Source of all values: a machine-learned model estimating the named method's output, not calculations or measurements. Some random noise has been added.

Checked the surrogate r2SCAN+rVV10 relaxed film-substrate work of separation for CuPd (110) on PtCoO2 (01-12) with a sheet density of 5.8e14 hydrogen atoms per cm² between them (remark: this method has passed no lab check, and failed one on pairs that react) and got 1.88 J/m^2.
The surrogate r2SCAN meta-GGA data give the relaxed work of adhesion for AgMg (110) bonded to MoB (112) with a sheet density of 5.2e14 carbon atoms per cm² in between (remark: not checked against measurements) as 1.9 J/m^2.
For MoO2 (010) covered first with 7.4e14 phosphorus atoms per square centimetre and then with Sn (100) (remark: not checked against measurements), the surrogate r2SCAN meta-GGA interfacial work of separation is about 0.13 J/m^2.
Here the work of separation for the Ag (111)/LaAlO3 (10-14) interface after the addition of chromium at 4.9 atoms per nm² (remark: this method failed a lab check: a work of adhesion's change between two substrates) is given by surrogate r2SCAN+rVV10 as 1.3 J/m^2.
Applied to an interface holding fluorine at an areal density of 9.9 nm^-2 between TiN (001) and Nb2O5 (111) (remark: not checked against measurements), surrogate r2SCAN meta-GGA gives the relaxed separation work (lower of the values for leaving the impurity on the film or on the substrate) as 0.47 J/m^2.
Based on surrogate r2SCAN meta-GGA, the relaxed film-substrate work of separation for Pt (111) in contact with MgO (110) across an interface containing 11.5 atoms of silicon per square nanometre (remark: not checked against measurements) is estimated at 0.8 J/m^2.
The impurity-modified work of separation for a film of Bi (0001) on Pd2Si (0001) with 4.2e14 atoms/cm² of oxygen at the interface (remark: not checked against measurements), according to surrogate r2SCAN meta-GGA, is about 0.6 J/m^2.
